# Machine-learning estimates

We ran ML-r2SCAN on the (21-31) surface of CaB5 (P6/mmm) and found that its surface energy σ is 2.04 J/m2.
We ran ML-LDA on Y₃CrW₂C₂(101̄0) surface (No. 156) and found that its surface energy σ is 1.78 J/m2.
We ran ML-r2SCAN on La₂OBr(101̄1) surface (No. 166) and found that its surface energy σ is 0.58 J/m2.
We ran ML-PBEsol on Y₂MgGe₂(301) surface (No. 127) and found that its surface energy σ is 1.41 J/m2.
We ran ML-r2SCAN on RaRbS₃(100) surface (No. 221) and found that its surface energy σ is 0.22 J/m2.
When TaGe₂(110) surface (No. 129) is calculated with ML-r2SCAN, the surface energy σ is 1.69 J/m2.
When CaPO₃F(010) surface (No. 14) is calculated with ML-r2SCAN, the surface energy σ is 0.46 J/m2.
We ran ML-r2SCAN on the (110) surface of RuN53 (F-43m) and found that its surface energy σ is 0.13 J/m2.
When Ac₂CdTiS₆(100) surface (No. 14) is calculated with ML-r2SCAN+rVV10, the surface energy σ is 0.75 J/m2.
When Zn₆GeO₈(211) surface (No. 225) is calculated with ML-r2SCAN, the surface energy σ is 1.32 J/m2.
We ran ML-r2SCAN+rVV10 on the (001) surface of CsZnInI4 (P21/m) and found that its surface energy σ is 0.16 J/m2.
When the (51-1) surface of Tc8Au2Ir (C2/m) is calculated with ML-r2SCAN, the surface energy σ is 2.29 J/m2.